# Machine-learning estimates for materials that may not exist (not simulated directly)

According to ML-r²SCAN+rVV10 with HSE06 band edges, a CuAu(001)/BeO(10-10) stack (remark: this method failed a lab check) has a barrier height ΦBp of 4.9 eV.
According to ML-r²SCAN+rVV10 with HSE06 band edges, P6/mmm YSi2(11-20) on P4/nmm SrHBr(001) (remark: this method failed a lab check) has a barrier height ΦBp of 3.4 eV.
According to ML-r²SCAN+rVV10 with HSE06 band edges, a NdHg(100)/CuAlS2(101) stack (remark: this method failed a lab check; 4f levels left out) has a barrier height ΦBp of 2.0 eV.
At the ML-r²SCAN+rVV10 with HSE06 band edges level, a SrAg5(10-10)/BaSb2O6(11-20) stack (remark: this method failed a lab check) shows a barrier height ΦBp of 4.2 eV.
According to ML-r²SCAN+rVV10 with HSE06 band edges, a hexagonal Co(0001)/AlN(11-20) stack (remark: this method failed a lab check) has a barrier height ΦBp of 2.9 eV.
At the ML-r²SCAN+rVV10 with HSE06 band edges level, a TiAl3(101)/AsS2(100) stack (remark: this method failed a lab check) shows a barrier height ΦBp of 1.0 eV.
At the ML-r²SCAN+rVV10 with HSE06 band edges level, an IrSi(011)/MgSi7(011) (Imma) stack (remark: this method failed a lab check) shows a barrier height ΦBp of 0.3 eV.
According to ML-r²SCAN+rVV10 with HSE06 band edges, a Th(100)/Ca2Al2O5(010) stack (remark: this method failed a lab check) has a barrier height ΦBp of 4.3 eV.
At the ML-r²SCAN+rVV10 with HSE06 band edges level, a NdS(100)/SnTe(100) stack (remark: this method failed a lab check; 4f levels left out) shows a barrier height ΦBp of 0.3 eV.
At the ML-r²SCAN+rVV10 with HSE06 band edges level, a WN(10-12)/PrNbO4(22-1) stack (remark: this method failed a lab check; 4f levels left out) shows a barrier height ΦBp of 4.0 eV.
According to ML-r²SCAN+rVV10 with HSE06 band edges, a Bi2Ru2O7(110)/SnO(001) stack (remark: this method failed a lab check) has a barrier height ΦBp of 0.4 eV.
According to ML-r²SCAN+rVV10 with HSE06 band edges, a Mo2C(010)/BaMg2P2(0001) stack (remark: this method failed a lab check) has a barrier height ΦBp of 1.6 eV.
According to ML-r²SCAN+rVV10 with HSE06 band edges, Fm-3m Rh(100) on Pnma BiCuS2(001) (remark: this method failed a lab check) has a barrier height ΦBp of 1.0 eV.
According to ML-r²SCAN+rVV10 with HSE06 band edges, a Nb(110)/Th2N2Te(102) stack (remark: this method failed a lab check) has a barrier height ΦBp of 1.5 eV.
At the ML-r²SCAN+rVV10 with HSE06 band edges level, a RuB2(110)/MgSiN2(100) stack (remark: this method failed a lab check) shows a barrier height ΦBp of 2.7 eV.
At the ML-r²SCAN+rVV10 with HSE06 band edges level, a tetragonal MoO2(100)/AlN(10-10) stack (remark: this method failed a lab check) shows a barrier height ΦBp of 2.1 eV.
According to ML-r²SCAN+rVV10 with HSE06 band edges, a ZrSi2(010)/KCuO2(010) stack (remark: this method failed a lab check) has a barrier height ΦBp of 2.5 eV.
According to ML-r²SCAN+rVV10 with HSE06 band edges, Im-3m Fe(100) on Pmc21 AlInN2(010) [wurtzite (10-10)] (remark: this method failed a lab check) has a barrier height ΦBp of 2.0 eV.
According to ML-r²SCAN+rVV10 with HSE06 band edges, P4/mmm TiAl(001) on I4/mmm Sr4As2O(101) (remark: this method failed a lab check) has a barrier height ΦBp of 1.7 eV.
According to ML-r²SCAN+rVV10 with HSE06 band edges, P63/mmc Mg(0001) on Amm2 BaTiO3(100) (remark: this method failed a lab check) has a barrier height ΦBp of 3.3 eV.
At the ML-r²SCAN+rVV10 with HSE06 band edges level, a HfGe2(010)/BeTe(110) stack (remark: this method failed a lab check) shows a barrier height ΦBp of 1.0 eV.
At the ML-r²SCAN+rVV10 with HSE06 band edges level, Pnma NiSi(001) on Pnma SrY2O4(001) (remark: this method failed a lab check) shows a barrier height ΦBp of 3.9 eV.
At the ML-r²SCAN+rVV10 with HSE06 band edges level, a Ti3Al(0001)/hexagonal BN(0001) stack (remark: this method failed a lab check) shows a barrier height ΦBp of 3.5 eV.
At the ML-r²SCAN+rVV10 with HSE06 band edges level, a Nb(110)/SiGe(110) stack (remark: this method failed a lab check) shows a barrier height ΦBp of 0.3 eV.
According to ML-r²SCAN+rVV10 with HSE06 band edges, a TiAl3(112)/InGaAs2(112) [zincblende (110)] stack (remark: this method failed a lab check) has a barrier height ΦBp of 0.6 eV.
According to ML-r²SCAN+rVV10 with HSE06 band edges, a CoGa(110)/Ba2BiSbO6(01-12) stack, fit 3 (remark: this method failed a lab check) has a barrier height ΦBp of 1.1 eV.
According to ML-r²SCAN+rVV10 with HSE06 band edges, P-3m1 Ta2C(01-11) on C2/m Al2O3(100) (remark: this method failed a lab check) has a barrier height ΦBp of 4.6 eV.
According to ML-r²SCAN+rVV10 with HSE06 band edges, an Al(100)/Th3N4(0001) stack (remark: this method failed a lab check) has a barrier height ΦBp of 1.7 eV.
According to ML-r²SCAN+rVV10 with HSE06 band edges, a hexagonal C(0001)/InSe(0001) (P6_3/mmc) stack (remark: this method failed a lab check) has a barrier height ΦBp of 1.1 eV.
At the ML-r²SCAN+rVV10 with HSE06 band edges level, a TaN(11-20) (P-6m2)/BaAgSb(0001) stack (remark: this method failed a lab check) shows a barrier height ΦBp of -0.4 eV.
At the ML-r²SCAN+rVV10 with HSE06 band edges level, an YGa2(11-20)/Si(111) stack (remark: this method failed a lab check) shows a barrier height ΦBp of 0.6 eV.
According to ML-r²SCAN+rVV10 with HSE06 band edges, a VRh3(110)/hexagonal CdS(10-10) stack (remark: this method failed a lab check) has a barrier height ΦBp of 1.9 eV.